Learned estimates of DFT results for known or invented materials (not first-principles results).

We ran ML-r²SCAN shifted to the HSE06 gap with spin–orbit coupling on Rb₂IF₇ (space group No. 15) and found that its long-wavelength refractive index is 1.6.
We ran ML-r²SCAN shifted to the HSE06 gap on TlAgSeO₄ (space group No. 173) and found that its long-wavelength refractive index is 1.9.
When Ga₇ScSb₈ (space group No. 216) is calculated with ML-r²SCAN+rVV10 shifted to the HSE06 gap, the long-wavelength refractive index is 3.7.
When CoAl(BO3)2 (space group R-3) is calculated with ML-r²SCAN shifted to the HSE06 gap, the long-wavelength refractive index is 2.0.
When ScFe₃(VO₄)₄ (space group No. 6) is calculated with ML-r²SCAN+U shifted to the HSE06 gap, the long-wavelength refractive index is 2.2.
When Sr₅As₄ (space group No. 64) is calculated with ML-r²SCAN+rVV10 shifted to the HSE06 gap, the long-wavelength refractive index is 2.9.
We ran ML-r²SCAN shifted to the HSE06 gap on AgYO₂ (space group No. 166) and found that its long-wavelength refractive index is 2.1.
When LiAsSe₂ (space group No. 166) is calculated with ML-r²SCAN+rVV10 shifted to the HSE06 gap, the long-wavelength refractive index is 3.9.
We ran ML-r²SCAN+U shifted to the HSE06 gap on Sc2WMoO6 (space group C2/c) and found that its long-wavelength refractive index is 2.3.
When Ag₅Te₄Mo₄W₂S₁₁ (space group No. 146) is calculated with ML-r²SCAN+rVV10 shifted to the HSE06 gap, the long-wavelength refractive index is 3.3.
When GeH18C15O10 (space group P21) is calculated with ML-r²SCAN+rVV10 shifted to the HSE06 gap, the long-wavelength refractive index is 1.7.
We ran ML-r²SCAN shifted to the HSE06 gap on strontium tetrahydroborate (space group No. 122) and found that its long-wavelength refractive index is 1.6.
We ran ML-r²SCAN+rVV10 shifted to the HSE06 gap on NaLiPb₂Cl₆ (space group No. 146) and found that its long-wavelength refractive index is 1.9.
We ran ML-r²SCAN+U shifted to the HSE06 gap on Ni₂CO₄ (space group No. 62) and found that its long-wavelength refractive index is 1.9.
We ran ML-r²SCAN+rVV10 shifted to the HSE06 gap on RbTlO (space group No. 12) and found that its long-wavelength refractive index is 2.2.
We ran ML-r²SCAN shifted to the HSE06 gap on Fe₂YBiO₆ (space group No. 225) and found that its long-wavelength refractive index is 2.4.
When Hf₂GeO₆ (space group No. 150) is calculated with ML-r²SCAN+U shifted to the HSE06 gap, the long-wavelength refractive index is 2.0.
When scandium tellurate (space group No. 150) is calculated with ML-r²SCAN shifted to the HSE06 gap, the long-wavelength refractive index is 1.9.
We ran ML-r²SCAN+rVV10 shifted to the HSE06 gap on LiGe2IBr4 (space group C2/m) and found that its long-wavelength refractive index is 2.5.
We ran ML-r²SCAN shifted to the HSE06 gap with spin–orbit coupling on RuMoSe₂S₂ (space group No. 156) and found that its long-wavelength refractive index is 3.7.
We ran ML-r²SCAN shifted to the HSE06 gap on ZnMnIn₄O₈ (space group No. 216) and found that its long-wavelength refractive index is 2.0.
When C₁₁H₁₀IN₃O (space group No. 2) is calculated with ML-r²SCAN+rVV10 shifted to the HSE06 gap, the long-wavelength refractive index is 1.8.
When WMo2Te2Se4 (space group P3m1) is calculated with ML-r²SCAN shifted to the HSE06 gap with spin–orbit coupling, the long-wavelength refractive index is 3.7.
We ran ML-r²SCAN shifted to the HSE06 gap on BaLa₂TiO₆ (space group No. 7) and found that its long-wavelength refractive index is 2.1.